- AgY(CO3)2 (R-3): ML-r2SCAN energy separation between the two highest valence bands 0.014 eV
- Ti5Cu3 (Cmmm, orthorhombic): ML-r2SCAN largest atomic magnetic moment 0.64 μB
- C17H12BrNO5 (P-1, triclinic): ML-HSE06 predicted E_gap with SO coupling 3.23 eV
- FeZr6Cl14 (Cmce): ML-r2SCAN+rVV10 shifted to the HSE06 gap n_∞ 2.28
- Zr4Cu7AgTe9O3 (Cm, monoclinic): ML-r2SCAN cohesive energy per atom 4.38 eV/atom
- Sc2ZrAg6 (C2/m, monoclinic): ML-r2SCAN bulk resistivity times mean free path along the axis where the product is largest 34.6 ×10⁻¹⁶ Ω m²
- Fe2W3O12 (R-3, rhombohedral): ML-r2SCAN+U and HSE06 centre of the most intense infrared absorption band 829 cm⁻¹
- Y2Co2SnC (Immm, orthorhombic): ML-r2SCAN ε_2^inter(1.5 eV) 19.7
- Sr3Y3Sc10Ti2Ga18Pd6 (P-3m1, trigonal): ML-r2SCAN visible light transmission (VLT) through a 10 nm film 24.6 %
- Ba2BSbSe5 (Cmc2_1, orthorhombic): ML-r2SCAN+rVV10 single-crystal elastic constant C12 25 GPa
- PtTeI2 (P-1, triclinic): ML-r2SCAN+rVV10 predicted lowest direct bandgap including spin-orbit interaction 0.67 eV
- Cs2CuAs (P63/mmc): ML-r2SCAN hyperbolic window width 0.018 eV